A fitted model's guesses for possibly hypothetical materials:

We ran ML-HSE06 + SOC on the SiGe (25% Ge)–Zn0.1875Cd0.3125Mg0.5S heterointerface (substrate: GaAs0.6875P0.3125(001)) (remark: this method failed a lab check) and found that its ΔEc (Zn0.1875Cd0.3125Mg0.5S relative to Si0.75Ge0.25) is 0.2 eV.
We ran ML-r2SCAN and r2SCAN+rVV10 on GeS2 (P2) and found that its optical permittivity ε_opt is 5.3.